Estimates for ideal, clean interfaces

According to ML-estimated r2SCAN+rVV10, an In (101) coating on MgTiO3 (0001) (remark: this method failed a lab check: a work of adhesion's change between two substrates) has a reversible work per unit area to separate the interface into two free surfaces of 0.58 J/m^2.

At the ML-estimated r2SCAN+rVV10 level, Pm-3m MgAg(100) on Pnma Co2Si(100) shows a work per unit area to separate the interface into two free surfaces of 3.21 J/m^2.

According to ML-estimated r2SCAN+rVV10, R-3m Bi2Te3(0001) on C2/c CaGa4O7(20-1) has a work per unit area to separate the interface into two free surfaces of 0.32 J/m^2.

According to ML-estimated r2SCAN+rVV10, Pm-3m MgAu (111) on P21/m HfTe3 (001) has a work per unit area to separate the interface into two free surfaces of 0.95 J/m^2.

At the ML-estimated r2SCAN+rVV10 level, Fd-3m Ge (110) on I-42d AgAlS2 (101) shows a work per unit area to separate the interface into two free surfaces of 1.08 J/m^2.

At the ML-estimated r2SCAN+rVV10 level, Fm-3m Rh (100) on Cmcm ZrTe5 (010) shows a work per unit area to separate the interface into two free surfaces of 1.94 J/m^2.

At the ML-estimated r2SCAN+rVV10 level, Pnma NiSi (001) on Fm-3m Ir2P (111) shows a work per unit area to separate the interface into two free surfaces of 3.47 J/m^2.

At the ML-estimated r2SCAN+rVV10 level, Fe(110) on Ti-ended Ti2AlN(0001) (211 MAX structure) (remark: this method has passed no lab check, and failed one on pairs that react) shows a reversible work per unit area to separate the interface into two free surfaces of 5.2 J/m^2.

At the ML-estimated r2SCAN+rVV10 level, a Mg (0001) coating on B-terminated MoB2 (0001) (remark: this method has passed no lab check, and failed one on pairs that react) shows a reversible work per unit area to separate the interface into two free surfaces of 2.89 J/m^2.

At the ML-estimated r2SCAN+rVV10 level, Fm-3m HgPo (110) on Fd-3m LaMg2 (111) shows a work per unit area to separate the interface into two free surfaces of 2.46 J/m^2.

At the ML-estimated r2SCAN+rVV10 level, P63/mmc Mg(10-10) on Pm-3m YMg(110) shows a work per unit area to separate the interface into two free surfaces of 1.71 J/m^2.

At the ML-estimated r2SCAN+rVV10 level, P6/mmm LaGa2 (10-12) on Cmcm FeAl6 (100) shows a work per unit area to separate the interface into two free surfaces of 2.01 J/m^2.

At the ML-estimated r2SCAN+rVV10 level, Ibam Ti6Ge5 (010) on Cmcm InI (001) (remark: this method failed a lab check: work of separation) shows a work per unit area to separate the interface into two free surfaces of 1.09 J/m^2.

According to ML-estimated r2SCAN+rVV10, P42/mnm MoO2(101) on Pm-3m Ni3Si(110) has a work per unit area to separate the interface into two free surfaces of 2.79 J/m^2.

According to ML-estimated r2SCAN+rVV10, Pm-3m Fe4N (110) on P63/mmc MnBi (10-10) has a work per unit area to separate the interface into two free surfaces of 2.4 J/m^2.

According to ML-estimated r2SCAN+rVV10, Pm-3m LaCd(110) on Cmcm YGe(010) has a work per unit area to separate the interface into two free surfaces of 1.83 J/m^2.

According to ML-estimated r2SCAN+rVV10, Ibam V6Si5 (110) on R-3 ZnGeO3 (0001) (remark: this method failed a lab check: work of separation) has a work per unit area to separate the interface into two free surfaces of 1.25 J/m^2.

According to ML-estimated r2SCAN+rVV10, I4/mmm ZrH2(101) on P63/mmc Cr2AlC(10-10) has a work per unit area to separate the interface into two free surfaces of 1.78 J/m^2.

According to ML-estimated r2SCAN+rVV10, a Pb (111) coating on Mo-terminated SrMoO3 (001) (remark: this method has passed no lab check, and failed one on pairs that react) has a reversible work per unit area to separate the interface into two free surfaces of 0.98 J/m^2.

According to ML-estimated r2SCAN+rVV10, Immm V3B4(112) on P63/mmc ZrNi3(10-10) has a work per unit area to separate the interface into two free surfaces of 4.48 J/m^2.

According to ML-estimated r2SCAN+rVV10, P4/mmm CoPt (101) on P42/mnm Ti2N (111) has a work per unit area to separate the interface into two free surfaces of 4.52 J/m^2.

At the ML-estimated r2SCAN+rVV10 level, Pm-3m KHgF3 (110) on P63mc BeO (11-20) shows a work per unit area to separate the interface into two free surfaces of 1.23 J/m^2.

According to ML-estimated r2SCAN+rVV10, P-3m1 TiSe2(0001) on Pnma Ir2Si(001) has a work per unit area to separate the interface into two free surfaces of 1.03 J/m^2.

According to ML-estimated r2SCAN+rVV10, I4/m Hf5Te4 (100) on C2/m Gd3BiO3 (20-1) (remark: this method failed a lab check: work of separation) has a work per unit area to separate the interface into two free surfaces of 1.58 J/m^2.